A fitted model's guesses for materials that may not exist

| formula | space group | case | theory | remark | result |
|---|---|---|---|---|---|
| rhombohedral Sc₄RhPt₂ | R3̄m | - | ML-r2SCAN | - | Drude plasma frequency 3.73 eV |
| monoclinic KTbP₄O₁₂ | C2/c | - | ML-r2SCAN | - | B_0 47.2 GPa |
| monoclinic Sr₂Y₂O₅ | C2/m | carriers: electrons | ML-HSE06 with spin-orbit coupling where it matters, over all directions | - | effective mass of electrons 0.66 m₀ |
| monolayer MoSi2N4 on NiSi2(111) | - | - | ML-r2SCAN+rVV10 | - | W_ad (unrelaxed) 0.31 J/m² |
| monoclinic GeSi₂As₃ | C2/m | C_As | ML-r2SCAN+rVV10 with HSE06 band edges | further charges may be stable | ε(0/-1) − E_v 0.16 eV |
| Ni(P) alloy at 400 K | - | - | ML-r2SCAN | - | grain-boundary segregation free energy ΔG_seg -1.09 eV |
| CoMnGd2O6 | C2/c | (11-1) surface | ML-r2SCAN+U | - | surface formation energy 1.40 J/m² |
| V/c-BN (001) stack | - | - | ML-r2SCAN with HSE06 band edges | this method failed a lab check | φ_Bn 3.02 eV |
| tetragonal Cd₅AuAs(001) surface | P4/mmm | - | ML-RPBE | - | DFT-RPBE adsorption energy E_ads of H 0.51 eV |
| hexagonal gallium monoarsenide (GaAs) | P6₃mc | Mg_Ga | ML-r2SCAN with HSE06 band edges | further charges may be stable | ε(0/-1) − E_v 0.03 eV |
| a-As₄₅Ga₁₄Si₆Se₃₅ | - | - | ML-r2SCAN+D3 | a learned potential made the glass | E_form -0.18 eV atom⁻¹ |
| triclinic C₁₂H₁₂AgN₃O₅ | P1̄ | - | ML-HSE06 | - | estimated electronic band gap 3.35 eV |
| cubic In₃GaAs₄ | P4̄3m | Hᵢ | ML-HSE06 | further charges may be stable | ε(+1/0) − E_v 0.57 eV |
| InₓAl₁₋ₓP (x = 0.625)/Si heterojunction, coherently strained to (001)-oriented Si₀.₅₉Ge₀.₄₁ | - | - | ML-HSE06+SOC | this method failed a lab check | CBM of Si relative to In₀.₆₂₅Al₀.₃₇₅P -0.58 eV |
| tetragonal CaMg₂Si₂ | P4/mmm | - | ML-r2SCAN | - | estimated electronic band gap 0.00 eV |
| monoclinic K₂ZnPH(103̄) surface | P2₁/m | from the bulk band edges | ML-r2SCAN | - | ionization potential 3.55 eV |
| β-Ga₂O₃/β-(InₓGa₁₋ₓ)₂O₃ (x = 0.25) heterojunction, coherently strained to (001)-oriented β-Ga₂O₃ | - | - | an ML model of a dielectric-dependent hybrid+SOC | this method failed a lab check | VBM of β-Ga₂O₃ relative to β-In₀.₅Ga₁.₅O₃ -0.12 eV |
| amorphous 78La₂O₃–15P₂O₅–7Na₂O (mol%) | - | - | ML-r2SCAN+rVV10 | a learned potential made the glass | mass per unit volume 5.71 g/cm^3 |
| ScB₁₂/4H-SiC (0001̄) stack | - | - | ML-r2SCAN | - | specific interface energy γ_i 1.40 J/m² |
| amorphous Ni₅₄Co₂₃Ta₂₃ alloy | - | - | ML-r2SCAN | a learned potential made the glass | E_form -0.06 eV atom⁻¹ |
| amorphous 49.2Nb₂O₅–30.6TiO₂–12.1Al₂O₃–8.1HfO₂ (mol%) | - | - | ML-r2SCAN with HSE06's shift | a learned potential made the glass; this method failed a lab check | estimated optical band gap E_g from the Tauc plot 4.19 eV |
| KI (100) (Fm3̄m) grown on Ag₃PS₄ (100) (Pmn2₁) | - | - | ML-r2SCAN+rVV10 | this method failed a lab check | work of interfacial separation 0.34 J/m² |
| rhombohedral CuZr₂N₃ | R3̄m | - | ML-r2SCAN | - | hole effective mass 0.81 m₀ |
| CdTi₃C₂ MAX phase(101̄2) surface | - | - | ML-LDA | - | work function φ 3.74 eV |
| tetragonal Na₂Zn₁₁S₁₂(001) surface | P4̄m2 | - | ML-r2SCAN | - | surface formation energy 0.51 J/m² |
| NbSb₂ (001) (C2/m) grown on MgV₂O₆ (001) (C2/m) | - | - | ML-r2SCAN+rVV10 | this method failed a lab check | work of interfacial separation 1.74 J/m² |
| rhombohedral Al₅Sn₅GeSb₉(112̄0) surface | R3m | - | ML-r2SCAN+rVV10 | - | ionization potential 4.78 eV |
| orthorhombic Ga₄₈AlSn₁₅ | Fmm2 | - | ML-r2SCAN | - | shear modulus G 14.8 GPa |
| tetragonal K₄IrCuSn₉ | I4mm | - | ML-r2SCAN+rVV10 | - | formation energy -0.18 eV atom⁻¹ |
| orthorhombic dimagnesium silicate (Mg₂SiO₄) | Pnma | Li_Mg | ML-DD-RSH-CAM | further charges may be stable | ε(0/-1) − E_v 2.67 eV |
| CaAuAs2 | P21/m | - | ML-r2SCAN | - | B_0 63 GPa |
| rhombohedral Pt₉Ag₁₇Ge | R3m | - | ML-r2SCAN | - | B_0 147 GPa |